Machine-learning estimates, not calculations

{"compound": "HfO2", "space_group": "Pca21", "system": "W on Hf's site next to a vacancy of Hf", "method": "estimated HSE06", "Eb for (W_Hf–V_Hf)^{5-} formed from W_Hf^{-} + V_Hf^{4-} (energy cost of separating the pair) [eV]": -0.39}
{"compound": "Si", "space_group": "#227", "system": "La diffusing interstitially, diamond-cubic, 1+ charge state", "method": "ML-estimated r²SCAN", "migration barrier [eV]": 1.42}
{"compound": "monoclinic ZrO2", "space_group": "P21/c", "system": "Ge on Zr's site next to In on Zr's site", "method": "ML-predicted HSE06", "remark": "shallow levels aren't counted", "(0/−) acceptor level above the valence band [eV]": 0.86}
{"compound": "YOF", "space_group": "#166", "system": "Ba diffusing interstitially, rhombohedral, 2+ charge state", "method": "ML-estimated HSE06", "migration barrier [eV]": 1.78}
{"compound": "2H-MoS2", "space_group": "P63/mmc", "system": "Si on Mo's site next to interstitial S", "method": "ML-predicted HSE06", "Eb for EF at the CBM (energy cost of separating the pair) [eV]": 0.92}
{"compound": "alpha-Ge", "system": "H at an interstitial site adjacent to Fe at an interstitial site (H_i–Fe_i)", "method": "ML-estimated HSE06", "Eb for EF at the CBM (energy cost of separating the pair) [eV]": 0.93}
{"compound": "TaC", "space_group": "#225", "system": "Ta-vacancy-assisted migration of Ta-site S, rock-salt", "method": "estimated r²SCAN", "migration barrier [eV]": 4.72}
{"compound": "periclase (MgO)", "system": "Sn incorporated on the Mg sublattice adjacent to N incorporated on the O sublattice (SnMg–NO)", "method": "ML-HSE06", "Eb for neutral pair from neutral constituents (energy cost of separating the pair) [eV]": 3.42}
{"compound": "α-Al2O3", "space_group": "R-3c", "system": "vacancy of Al next to interstitial K", "method": "ML-predicted HSE06", "Eb for (V_Al–K_i)^{-} formed from V_Al^{2-} + K_i^{+} (energy cost of separating the pair) [eV]": 2.63}
{"compound": "4H-SiC", "system": "Ti incorporated on the C sublattice adjacent to Be incorporated on the Si sublattice (TiC–BeSi)", "method": "ML-estimated HSE06", "Eb for (Be_Si–Ti_C)^{0} formed from Be_Si^{-} + Ti_C^{+} (energy cost of separating the pair) [eV]": 3.02}
{"compound": "GeO2", "space_group": "#136", "system": "As diffusing interstitially, rutile, 1+ charge state", "method": "ML-estimated r²SCAN", "migration barrier [eV]": 0.61}
{"compound": "Sc2O3", "space_group": "#206", "system": "O-vacancy-assisted migration of O-site F, bixbyite, 3+ charge state", "method": "ML-predicted r²SCAN", "migration barrier [eV]": 1.08}
{"compound": "wurtzite GaN", "system": "C incorporated on the N sublattice adjacent to Ag incorporated on the Ga sublattice (CN–AgGa)", "method": "estimated HSE06", "remark": "shallow levels aren't counted", "(+/−) transition level above the valence band [eV]": 1.27}
{"compound": "2H-WSe2", "system": "Zn incorporated on the W sublattice adjacent to Sc incorporated on the W sublattice (ZnW–ScW)", "method": "estimated HSE06", "Eb for (Sc_W–Zn_W)^{0} formed from Sc_W^{0} + Zn_W^{0} (energy cost of separating the pair) [eV]": 1}
{"compound": "beta-Ga2O3", "space_group": "C2/m", "system": "Re on Ga's site next to interstitial H", "method": "ML-predicted HSE06", "remark": "shallow levels aren't counted", "(4+/3+) transition level above the valence band [eV]": 1.17}
{"compound": "alpha-CaF2", "system": "Sc incorporated on the Ca sublattice adjacent to P incorporated on the F sublattice (ScCa–PF)", "method": "ML-estimated HSE06", "Eb for (P_F–Sc_Ca)^{3-} formed from P_F^{2-} + Sc_Ca^{-} (energy cost of separating the pair) [eV]": 0.18}
{"compound": "2H-WS2", "space_group": "#194", "system": "Re incorporated on the W sublattice adjacent to Be incorporated on the W sublattice (ReW–BeW)", "method": "ML-predicted HSE06", "remark": "shallow levels aren't counted", "(−/2−) double acceptor level below the conduction band [eV]": 0.56}
{"compound": "AlAs", "space_group": "#216", "system": "Al-vacancy-assisted migration of Al-site Mo, zinc-blende, neutral charge state", "method": "ML-predicted r²SCAN", "migration barrier [eV]": 2.13}
{"compound": "rutile TiO2", "space_group": "P42/mnm", "system": "Ca on Ti's site next to Fe on Ti's site", "method": "ML-HSE06", "remark": "shallow levels aren't counted", "(3−/4−) transition level above the valence band [eV]": 3.23}
{"compound": "ZnS", "space_group": "#216", "system": "Pt diffusing interstitially, zinc-blende, 2+ charge state", "method": "ML-r²SCAN", "migration barrier [eV]": 0.83}
{"compound": "GaAs", "space_group": "#216", "system": "Ga-vacancy-assisted migration of Ga-site C, zinc-blende, 2- charge state", "method": "ML-predicted r²SCAN", "migration barrier [eV]": 2.84}
{"compound": "ZnGaInO4", "space_group": "#10", "system": "Na incorporated on the Ga sublattice adjacent to Fe incorporated on the Ga sublattice (NaGa–FeGa), long-range-ordered alloy", "method": "surrogate HSE06", "remark": "shallow levels aren't counted", "(−/2−) double acceptor level above the valence band [eV]": 1.35}
{"compound": "HfSiO4", "space_group": "#141", "system": "Cd diffusing interstitially, zircon-type, 2+ charge state", "method": "ML-estimated r²SCAN", "migration barrier [eV]": 0.14}
{"compound": "zircon-type ZrSiO4", "system": "Zr vacancy adjacent to Mg incorporated on the Si sublattice (VZr–MgSi)", "method": "ML-predicted HSE06", "remark": "shallow levels aren't counted", "(0/−) acceptor level above the valence band [eV]": 1.89}
{"compound": "zinc-blende InP", "system": "O at an interstitial site adjacent to Ca incorporated on the In sublattice (O_i–Ca_In)", "method": "estimated HSE06", "Eb for neutral pair from neutral constituents (energy cost of separating the pair) [eV]": 0.28}
{"compound": "TiSrO3", "space_group": "#140", "system": "Al diffusing interstitially, tetragonal, 1+ charge state", "method": "ML-r²SCAN", "migration barrier [eV]": 1.17}
{"compound": "BN", "space_group": "#216", "system": "Ti incorporated on the B sublattice adjacent to Be incorporated on the B sublattice (TiB–BeB)", "method": "surrogate HSE06", "remark": "shallow levels aren't counted", "(0/−) acceptor level above the valence band [eV]": 4.58}
{"compound": "bixbyite In2O3", "space_group": "#206", "system": "Zn incorporated on the In sublattice adjacent to La incorporated on the In sublattice (ZnIn–LaIn)", "method": "surrogate HSE06", "Eb for (La_In–Zn_In)^{+} formed from La_In^{0} + Zn_In^{+} (energy cost of separating the pair) [eV]": 0.52}
{"compound": "ZnO", "space_group": "#186", "system": "Fe diffusing interstitially, wurtzite, 3+ charge state", "method": "ML-HSE06", "migration barrier [eV]": 1.03}
{"compound": "ceria (CeO2)", "space_group": "Fm-3m", "system": "Ga on Ce's site next to Sr on Ce's site", "method": "surrogate HSE06", "Eb for neutral pair from neutral constituents (energy cost of separating the pair) [eV]": 1.14}
{"compound": "diamond (C)", "system": "Cu at an interstitial site adjacent to a substitutional Si dopant (Cu_i–Si_C)", "method": "ML-predicted HSE06", "remark": "shallow levels aren't counted", "(0/−) acceptor level below the conduction band [eV]": 1.1}
{"compound": "ordered Hf0.5Zr0.5O2", "space_group": "#7", "system": "Si incorporated on the Hf sublattice adjacent to Fe incorporated on the Hf sublattice (SiHf–FeHf), long-range-ordered alloy", "method": "estimated HSE06", "Eb for (Fe_Hf–Si_Hf)^{2+} formed from Fe_Hf^{+} + Si_Hf^{+} (energy cost of separating the pair) [eV]": 0.18}